A neutral W vacancy in Nb6WGa (space group Pm-3) (W-rich) was studied in ML-DFT (r2SCAN), where its formation energy equals 3.27 eV.

Ba3C6Br5 (space group P3m1, #156) was studied in ML-DFT (r2SCAN), where its shear modulus equals 22.4 GPa.

Within ML-DFT (r2SCAN), a single copper impurity atom in Mn (space group I-43m, #217) is found to have a heat of solution from its element of -0.11 eV.

Within ML-r2SCAN+rVV10, the (110) surface of K3BiTe3 (space group P213) is found to have a surface energy of 0.29 J/m2.

the Zr-In-Ga compound Zr4InGa3 (space group R-3m, #166) was studied in ML-DFT (r2SCAN), where its plasma frequency equals 3.52 eV.

Sr6Cu3Ag3AsP7 (space group C2, #5) was studied in ML-r2SCAN+rVV10, where its mean linear thermal expansion at 300 K equals 14.1 ppm/K.

Within ML-DFT (r2SCAN), Sr4ZrSb6Ru2Pt6 (space group R3) is found to have a formation energy of -0.85 eV/atom.

amorphous Ge13Se87 was studied in an ML model of a learned potential, where its density equals 4.01 g/cm³.

amorphous Al38Ba33La29 oxide was studied in ML-r2SCAN with HSE06's shift (remark: a learned potential made the glass; this method failed a lab check), where its estimated Tauc gap equals 5.05 eV.

CoPdSn2Te2 (cobalt palladium tin telluride) (space group Pca21, #29) was studied in ML-r2SCAN, from the Fermi surface, where its mean plasma frequency equals 2.37 eV.

Within ML-r2SCAN+rVV10, Li2Fe2Ge3B (space group P-3m1, #164) is found to have an estimated band gap of 0.00 eV.

Within an ML model of the study of a defect (r2SCAN+rVV10, against HSE06's band edges, with one trapped carrier's self-interaction removed), S on Cl's site in WSe4Cl (space group P-1) (remark: further charges may be stable) is found to have a defect's formation energy in mid-gap, under the growth that favours it of 0.68 eV.

a-As0.12Te0.71Se0.17 was studied in ML-r2SCAN+rVV10 (remark: a learned potential made the glass), where its Young's modulus equals 18.1 GPa.

Ge3Te2S (space group Fddd, #70) was studied in ML-r2SCAN+rVV10, where its mean electron effective mass equals 0.167 m_e.

Within ML-r2SCAN+rVV10, Li2BeGeO4 (space group C2221, #20) is found to have a bulk modulus of 108 GPa.

the BaGeO3–LaScO3 heterointerface grown on Sr0.5Pb0.5Hf0.5Sn0.5O3(001) was studied in an ML model of a dielectric-dependent hybrid+SOC (remark: this method failed a lab check), where its electron barrier from the first layer into the second equals 3.95 eV.

Within ML-DFT (r2SCAN), the Ni-Ru-In compound NiRuIn2 (space group P4/mmm, #123) is found to have a shear modulus of 72 GPa.

A (10-11)-oriented surface of YOF (space group R-3m, #166) (from the bulk band edges) was studied in ML-hybrid DFT (HSE06), where its ionization energy equals 8.11 eV.

In0.3125Ga0.6875As0.4375P0.5625/ZnSe on GaAs(110) was studied in ML-HSE06+SOC (remark: this method failed a lab check), where its hole barrier from the first layer into the second equals 0.74 eV.

Within ML-r2SCAN+rVV10 with HSE06 band edges, the rhombohedral RbNdO2(0001)/orthorhombic AlGaN2(010) [wurtzite (10-10)] heterojunction (remark: 4f levels left out) is found to have a valence offset (film less substrate) of 2.85 eV.

The Co–Sc antisite pair in Sc6Ga3Co7Si2C3 (space group C2/m, #12) (charge: 0) was studied in ML-DFT (r2SCAN), where its energy to exchange two nearby atoms equals 2.93 eV.

the Cu-Ag-Zn compound CuAgZn (space group I4mm, #107) was studied in ML-DFT (r2SCAN), where its plasma frequency equals 9.14 eV.

A selenium-site vacancy in Sr9Cu2Sn4Se14 (strontium copper tin selenide) (space group C2/m, #12) (in the growth that favours it most) was studied in ML-r2SCAN with HSE06 band edges (remark: further charges may be stable), where its formation energy with Fermi level in mid gap equals 2.34 eV.

Within ML-r2SCAN+rVV10, a cubic PbSe(100)/cubic Mg2Sn(110) stack (remark: this method failed a lab check) is found to have a work of separation of 0.73 J/m².

Within ML-hybrid DFT (HSE06), a (110)-oriented surface of BaAl2ZnSiP4 (space group I-42d, #122) (from the bulk band edges) is found to have an ionization energy of 4.49 eV.

A single silicon impurity atom in body-centered cubic Re was studied in ML-DFT (r2SCAN), where its heat of solution from its element equals -0.07 eV.

Within ML-hybrid DFT (HSE06), TbNbO4 (terbium niobium oxide) (space group P21/c, #14) (remark: 4f levels left out) is found to have an estimated band gap of 4.78 eV.

Within ML-DFT (r2SCAN), BeHgSi2N4 (space group I-4) is found to have an electronic permittivity by r2SCAN of 5.58.

Within ML-DFT (r2SCAN), amorphous Al47Na25Si23Pb5 oxide (remark: a learned potential made the glass) is found to have a static dielectric constant of 7.13.

A (112)-oriented surface of Ba2PrInSe5 (barium praseodymium indium selenide) (space group Cmc21, #36) was studied in ML-r2SCAN+rVV10, where its surface energy equals 0.65 J/m2.

Ge/In0.125Al0.875P on GaAs(110) was studied in ML-HSE06+SOC (remark: this method failed a lab check), where its electron barrier from the first layer into the second equals -0.13 eV.

YP3O9 (space group Cc, #9) was studied in ML-DFT (r2SCAN), where its shear modulus equals 26.4 GPa.